Estimated by a model fitted to DFT

| formula | space group | system | method | result |
|---|---|---|---|---|
| ZrO2 | P42/nmc | Fe_Zr with a neighbouring V_Zr in charge state -4, tetragonal | ML-estimated HSE06 | diffusion barrier 2.76 eV |
| BAs | - | Cd interstitial with charge +2, zinc-blende | surrogate r2SCAN | migration energy 1.4 eV |
| Ge | Fd-3m | interstitial P atoms carrying total charge -1, diamond-cubic | surrogate r2SCAN | kinetic barrier to long-range diffusion 0.66 eV |
| In2O3 | Ia-3 | Li_In–V_In pair in charge state -5, bixbyite | ML-r2SCAN | migration barrier 1.62 eV |
| CaF2 | Fm-3m | Pt_i in the +2 charge state, fluorite-type | ML-estimated r2SCAN | migration energy 2.07 eV |
| orthorhombic YF3 | - | interstitial Cu atoms, q = 0 | ML-estimated r2SCAN | migration barrier 0.72 eV |
| ZnTe | F-43m | +2 state of Si_i, zinc-blende | ML-HSE06 | migration barrier 0.82 eV |